- Gd7Ti5O20 in P2: ML-r2SCAN+rVV10 G-modulus 71 GPa
- Zn4TeSe3 in P-43m, Si_Zn defect: ML-r2SCAN+rVV10 with HSE06 band edges (remark: further charges may be stable) charge-state transition level (+/0) referenced to the VBM 1.50 eV
- P-3m1 MgI2(0001) on Cmc21 Ag5PSe4(110): ML-r2SCAN+rVV10 with HSE06 band edges VBM of MgI2 relative to Ag5PSe4 -1.19 eV
- MgCd4S5 in I-4, vanadium substitutional on Mg: ML-HSE06 (remark: further charges may be stable) charge-state transition level (+/0) referenced to the VBM 1.96 eV